Estimates from a network trained on simulations for real and hypothetical materials:

ML-DFT-r2SCAN run on hexagonal CLa₅Pb₃ (P6₃/mcm), neutral V_La defect, lanthanum chemical potential at its upper limit finished: E_f = 2.60 eV
ML-r2SCAN with HSE06's shift run on amorphous (Al₂O₃)₀.₃₀₁(HfO₂)₀.₅₂₉(Y₂O₃)₀.₁₆₉ (remark: a learned potential made the glass; this method failed a lab check) finished: predicted Tauc gap energy E_T = 5.73 eV